{"compound": "Ba2Cu2GaO7Tb", "space_group": "No. 46", "method": "ML-r2SCAN", "remark": "4f levels left out", "gap slope with pressure [meV/GPa]": 2}
{"compound": "F6MnPb2", "space_group": "No. 64", "method": "ML-r2SCAN", "gap slope with pressure [meV/GPa]": -8}
{"compound": "CaLaMnMoO6", "space_group": "No. 1", "method": "ML-r2SCAN+U", "gap slope with pressure [meV/GPa]": -21}
{"compound": "C6H11TiO", "space_group": "P21/c", "method": "ML-r2SCAN+rVV10", "gap slope with pressure [meV/GPa]": -2}
{"compound": "AlVO4 (aluminium orthovanadate)", "space_group": "No. 13", "method": "ML-r2SCAN", "gap slope with pressure [meV/GPa]": 3}
{"compound": "Cu2GaInTe4", "space_group": "No. 121", "method": "ML-r2SCAN", "gap slope with pressure [meV/GPa]": 53}
{"compound": "Br6K2LiSc", "space_group": "No. 225", "method": "ML-r2SCAN+rVV10", "gap slope with pressure [meV/GPa]": -8}
{"compound": "K2Li4O18P3Sb3", "space_group": "No. 2", "method": "ML-r2SCAN", "gap slope with pressure [meV/GPa]": 73}
{"compound": "AgO8Se2Sr", "space_group": "No. 2", "method": "ML-r2SCAN", "gap slope with pressure [meV/GPa]": -6}
{"compound": "AlBMgO4", "space_group": "No. 26", "method": "ML-r2SCAN", "gap slope with pressure [meV/GPa]": 43}
{"compound": "Y4MgMn3O12", "space_group": "P-1", "method": "ML-r2SCAN+U", "gap slope with pressure [meV/GPa]": -18}
{"compound": "NaMnO2 (sodium manganese(III) oxide)", "space_group": "No. 12", "method": "ML-r2SCAN+U", "gap slope with pressure [meV/GPa]": -19}